Estimated by a model fitted to DFT

crystal	functional	remark	W_sep [J/m^2]
P63/mmc Al5C3N(0001) on P-3m1 SnSe2(0001)	ML-r²SCAN+rVV10	-	0.38
R-3m MoB2(10-11)/Pnma Ni2Ge(100) interface	ML-r²SCAN+rVV10	-	3.89
P-6m2 WN(10-10) on R-3c ZnCO3(10-14)	ML-r²SCAN+rVV10	this method failed a lab check: work of separation	0.43
Pm-3n W(110)/I4/mcm Ta5Si3(110) interface	ML-r²SCAN+rVV10	-	6.06